Approximate values from a learned model for possibly hypothetical materials:

Calculations on a neutral missing tantalum atom in Ta3B3C (space group Cmcm, no. 63) (μ_Ta at the Ta-rich limit) with ML-r2SCAN yield a ΔEf of 2.83 eV.
With ML-r2SCAN, we obtain for a neutral Cs vacancy in Cs2Se (space group Fm-3m) (Cs-rich) a ΔEf of 2.70 eV.
With ML-r2SCAN, we obtain for a neutral missing molybdenum atom in GaMo4Si8 (space group F-43m, no. 216) (μ_Mo at the Mo-rich limit) a ΔEf of 2.23 eV.
With ML-r2SCAN+rVV10, we obtain for a neutral S vacancy in CoFe2S3 (space group Pmmn) (S-rich) a ΔEf of 3.24 eV.
Calculations on a neutral missing nitrogen atom in LaScHf3N5 (space group Cm, no. 8) (μ_N at the N-rich limit) with ML-r2SCAN yield a ΔEf of 4.02 eV.
With ML-r2SCAN+rVV10, we obtain for a neutral missing tellurium atom in KMn2YTe4 (space group Pc, no. 7) (μ_Te at the Te-rich limit) a ΔEf of 3.48 eV.
Calculations on a neutral missing oxygen atom in CuMnRuO6 (space group C2/c, no. 15) (μ_O at the O-rich limit) with ML-r2SCAN yield a ΔEf of 1.91 eV.
With ML-r2SCAN, we obtain for a neutral missing iridium atom in FeAl4Ir8 (space group C2/m, no. 12) (μ_Ir at the Ir-rich limit) a ΔEf of 1.34 eV.
Calculations on a neutral missing gallium atom in MgInGaTe2Se2 (space group I-4m2, no. 119) (μ_Ga at the Ga-rich limit) with ML-r2SCAN+rVV10 yield a ΔEf of 3.56 eV.
Calculations on a neutral missing aluminum atom in AlRuRh (space group P-62m, no. 189) (μ_Al at the Al-rich limit) with ML-r2SCAN yield a ΔEf of 3.21 eV.
With ML-HSE06, we obtain for a neutral missing tellurium atom in HgSr2Te3 (space group Cc, no. 9) (μ_Te at the Te-rich limit) a ΔEf of 1.82 eV.
Calculations on a neutral missing gallium atom in GaS (space group R-3m, no. 166) (μ_Ga at the Ga-rich limit) with ML-r2SCAN+rVV10 yield a ΔEf of 3.09 eV.
With ML-r2SCAN, we obtain for a neutral missing phosphorus atom in ZnGeP2 (space group I-42d, no. 122) (μ_P at the P-rich limit) a ΔEf of 2.41 eV.
Calculations on a neutral missing indium atom in La3PtIn (space group P6_3/mmc, no. 194) (μ_In at the In-rich limit) with ML-r2SCAN+rVV10 yield a ΔEf of 2.01 eV.
Calculations on a neutral missing nitrogen atom in SrCuN (space group C2/c, no. 15) (μ_N at the N-rich limit) with ML-r2SCAN yield a ΔEf of 2.20 eV.
With ML-r2SCAN, we obtain for a neutral missing calcium atom in Ca3Ga4N7 (space group C2/m, no. 12) (μ_Ca at the Ca-rich limit) a ΔEf of 5.15 eV.